Learned estimates of DFT results (not simulated directly):

crystal; space group; method; birefringence in the long-wavelength limit
Y6MnGe2S14; P1; ML-r2SCAN shifted to the HSE06 gap; 0.0271
Mg3Si6Hg3As4N8; #12; ML-r2SCAN shifted to the HSE06 gap; 0.186
Li3ZrU3Al2Cl20; #15; ML-r2SCAN+U+rVV10 shifted to the HSE06 gap; 0.077
VSBr; #12; ML-r2SCAN+rVV10 shifted to the HSE06 gap; 0.49
scandium bismuth sulfide (ScBiS3); #160; ML-r2SCAN+rVV10 shifted to the HSE06 gap; 0.159
FrSnAuBr4Cl; #15; ML-r2SCAN+rVV10 shifted to the HSE06 gap; 0.72
calcium thulium plutonium nitride (Ca3Tm2PuN6); #12; ML-r2SCAN shifted to the HSE06 gap; 0.248
RaLaMgNbO6; #82; ML-r2SCAN shifted to the HSE06 gap; 0.031
C10H8Br2Cl2CuN2; #14; ML-r2SCAN+rVV10 shifted to the HSE06 gap; 0.233
sodium cerium bismuth oxide (Na2CeBiO4); #10; ML-r2SCAN+U shifted to the HSE06 gap; 0.120
RbBa3Sr13TiHO19; Cm; ML-r2SCAN shifted to the HSE06 gap; 0.0093
silver ytterbium molybdenum oxide (AgYbMo2O8); #60; ML-r2SCAN shifted to the HSE06 gap; 0.057
Na3AlP2; P-1; ML-r2SCAN+rVV10 shifted to the HSE06 gap; 0.129
C6H5BrN2O2; P-1; ML-r2SCAN+rVV10 shifted to the HSE06 gap; 0.59
cadmium tin iodide (CdSn2I6); #12; ML-r2SCAN+rVV10 shifted to the HSE06 gap; 0.083
barium zirconium nitride (Ba5Zr2N6); #2; ML-r2SCAN shifted to the HSE06 gap; 0.064